# Output of a DFT surrogate for known or invented materials (not first-principles results)

With ML-r2SCAN, we obtain for the (10-2) surface of triclinic Al2Cl6Cu2Hg3S2 (space group P-1, #2) a surface energy per unit area of 0.08 J m⁻².
Calculations on the (100) surface of monoclinic B15SbSe16 (space group Cm, #8) with ML-r²SCAN+rVV10 yield a surface energy per unit area of 0.16 J m⁻².
Calculations on the (01-15) surface of rhombohedral Sn2Y4Zn (space group R-3m, #166) with ML-r2SCAN yield a surface energy per unit area of 1.01 J m⁻².
With ML-r2SCAN, we obtain for the (101) surface of tetragonal Ta9Zr (space group P4/m, #83) a surface energy per unit area of 2.55 J m⁻².